Estimated by a model fitted to DFT

[ML-estimated r2SCAN+rVV10] tetragonal NbP(103)/orthorhombic RbO(011) interface (remark: this method failed a lab check: work of separation): work of separation (WoS) = 0.5 J m⁻²
[ML-estimated r2SCAN+rVV10] cubic ErSb(100)/cubic TaN(100) interface: work of separation (WoS) = 1.63 J m⁻²
[ML-estimated r2SCAN+rVV10] P-421c Pd4S(100) on Pnma Ba3GeO(010) (remark: this method failed a lab check: work of separation): work of separation (WoS) = 1.76 J m⁻²
[ML-estimated r2SCAN+rVV10] rhombohedral Al₂O₃(0001)/hexagonal Na₃Sb(0001) interface: work of separation (WoS) = 1.38 J m⁻²
[ML-estimated r2SCAN+rVV10] film of Zr(0001) on MgTiO₃(101̄4) (remark: this method failed a lab check: a work of adhesion's change between two substrates): interfacial cleavage energy = 2.06 J m⁻²
[ML-estimated r2SCAN+rVV10] rhombohedral Sr₂NI(101̄4)/orthorhombic LaScO₃(111) interface: work of separation (WoS) = 0.96 J m⁻²
[ML-estimated r2SCAN+rVV10] hexagonal MoC(101̄0)/cubic ThN(100) interface: work of separation (WoS) = 3.24 J m⁻²
[ML-estimated r2SCAN+rVV10] cubic Mo₃Si(111)/fluorite-type PtIn₂(111) interface: work of separation (WoS) = 2.73 J m⁻²
[ML-estimated r2SCAN+rVV10] Fm-3m Rb2TeCl6(100) on Fm-3m KCl(100): work of separation (WoS) = 0.17 J m⁻²
[ML-estimated r2SCAN+rVV10] tetragonal TaP(001)/cubic GaN(100) interface (remark: this method failed a lab check: work of separation): work of separation (WoS) = 6.18 J m⁻²
[ML-estimated r2SCAN+rVV10] P42/mnm RuO2(110) on R32 Ni3S2(10-11): work of separation (WoS) = 1.23 J m⁻²
[ML-estimated r2SCAN+rVV10] body-centered cubic Mo(111)/trigonal MgBr₂(0001) interface (remark: this method failed a lab check: work of separation): work of separation (WoS) = 0.48 J m⁻²